TaN(100)/ML α-In2Se3 (tetrahedral In down) | ML-r2SCAN+rVV10 with HSE06 band edges (remark: this method failed a lab check) | n-type Schottky barrier height 0.15 eV
Ga(010)/ML GaTe | ML-r2SCAN+rVV10 with HSE06 band edges (remark: this method failed a lab check) | n-type Schottky barrier height 0.66 eV
monolayer GaS on Cu(111) | ML-r2SCAN+rVV10 with HSE06 band edges (remark: this method failed a lab check) | n-type Schottky barrier height 0.55 eV
CoSi2(111)/ML SnO | ML-r2SCAN+rVV10 with HSE06 band edges (remark: this method failed a lab check) | n-type Schottky barrier height 1.58 eV
Td-WTe2/ML ZrS2 | ML-r2SCAN+rVV10 with HSE06 band edges (remark: this method failed a lab check) | n-type Schottky barrier height 0.26 eV
Pt3Sn(111)/ML Sb2Te3 | ML-r2SCAN+rVV10 with HSE06 band edges (remark: this method failed a lab check) | n-type Schottky barrier height -0.02 eV
Ag(111)/ML GaS | ML-r2SCAN+rVV10 with HSE06 band edges (remark: this method failed a lab check) | n-type Schottky barrier height 0.46 eV
ZrTe2/ML arsenene | ML-r2SCAN+rVV10 with HSE06 band edges (remark: this method failed a lab check) | n-type Schottky barrier height 1.35 eV
Au(100)/ML ZrSe3 | ML-r2SCAN+rVV10 with HSE06 band edges (remark: this method failed a lab check) | n-type Schottky barrier height 0.33 eV
Mg(0001)/ML SnSe2 | ML-r2SCAN+rVV10 with HSE06 band edges (remark: this method failed a lab check) | n-type Schottky barrier height 0.09 eV
monolayer InSe on graphite | ML-r2SCAN+rVV10 with HSE06 band edges (remark: this method failed a lab check) | n-type Schottky barrier height 0.45 eV
Cu3Au(111)/ML MoS2 | ML-r2SCAN+rVV10 with HSE06 band edges (remark: this method failed a lab check) | n-type Schottky barrier height 0.50 eV
Ag(110)/ML Bi2Se3 | ML-r2SCAN+rVV10 with HSE06 band edges (remark: this method failed a lab check) | n-type Schottky barrier height -0.89 eV
Cd(10-10)/ML GeSe | ML-r2SCAN+rVV10 with HSE06 band edges (remark: this method failed a lab check) | n-type Schottky barrier height 0.76 eV
monolayer Bi2Te3 on Ti(0001) | ML-r2SCAN+rVV10 with HSE06 band edges (remark: this method failed a lab check) | n-type Schottky barrier height -0.61 eV
Os(10-10)/ML ZrSe2 | ML-r2SCAN+rVV10 with HSE06 band edges (remark: this method failed a lab check) | n-type Schottky barrier height 0.43 eV
PtTe/ML PtS2 | ML-r2SCAN+rVV10 with HSE06 band edges (remark: this method failed a lab check) | n-type Schottky barrier height 0.83 eV
1T-TaSe2/ML PbI2 | ML-r2SCAN+rVV10 with HSE06 band edges (remark: this method failed a lab check) | n-type Schottky barrier height 0.73 eV
NiSi2(110)/ML GaTe | ML-r2SCAN+rVV10 with HSE06 band edges (remark: this method failed a lab check) | n-type Schottky barrier height 0.86 eV
monolayer PdS2 on PtTe | ML-r2SCAN+rVV10 with HSE06 band edges (remark: this method failed a lab check) | n-type Schottky barrier height 0.83 eV
monolayer GaS on Al(110) | ML-r2SCAN+rVV10 with HSE06 band edges (remark: this method failed a lab check) | n-type Schottky barrier height 0.48 eV
monolayer SnSe2 on RhTe2 | ML-r2SCAN+rVV10 with HSE06 band edges (remark: this method failed a lab check) | n-type Schottky barrier height 0.17 eV
MoSi2(110)/ML GaTe | ML-r2SCAN+rVV10 with HSE06 band edges (remark: this method failed a lab check) | n-type Schottky barrier height 0.49 eV